Crystal, Space group, Case, Theory, Electron band mass [m₀]
SnSr3O, Pnma, carriers: both, ML-HSE06 with spin-orbit coupling where it matters, 0.19
ordered PuThTl2Br1.5Cl6.5, P-1, -, ML-r²SCAN+rVV10, 30
Mg13Se7S6, R-3, -, ML-DFT (r2SCAN), 0.4
AgCuF3, Ibam, -, ML-r²SCAN+U, 5
Sc2TeS2, Immm, -, ML-r²SCAN+rVV10, 0.6
SnRb2Br4, P21212, -, ML-r²SCAN+rVV10, 0.8
C16H14BN6Tl, P21, -, ML-r²SCAN+rVV10, 5
SnAlLi3RbKF12, R-3m, -, ML-DFT (r2SCAN), 0.8
ThZnAsN, C2/m, -, ML-DFT (r2SCAN), 0.4
InMnCa2CsS6, P21/m, -, ML-DFT (r2SCAN), 2.0
RbIrS2O8, C2/m, -, ML-DFT (r2SCAN), 2.0
SnMgCsF5, R3, -, ML-DFT (r2SCAN), 1.1
Sc3Hf3Tb2Li3P2S20, P-1, -, ML-DFT (r2SCAN), 1.6
BaCd2O2Te, P21/m, -, ML-r²SCAN+rVV10, 0.26
GaHoO3, Ia-3, -, "ML-r²SCAN+rVV10, without spin-orbit coupling, over all directions", 0.4
NbYO4, P21, -, ML-DFT (r2SCAN), 3
PdTlKBr4, P21/m, -, ML-r²SCAN+rVV10, 1.1
AuOs(SiO4)2, C2/m, -, ML-DFT (r2SCAN), 1.5
BiAcCs2Se4, P2/m, -, ML-r²SCAN+rVV10, 0.3
Pt2In3NaRb2F18, Fm-3m, -, ML-DFT (r2SCAN), 2.6
Sr2Cs2S3, R-3m, -, ML-DFT (r2SCAN), 0.5
BiLa7O12, P2/m, -, ML-r²SCAN+rVV10, 1.6
C8H12BrNO3, P1, -, ML-r²SCAN+rVV10, 7
NiGaCr4S8, F-43m, -, ML-DFT (r2SCAN), 1.3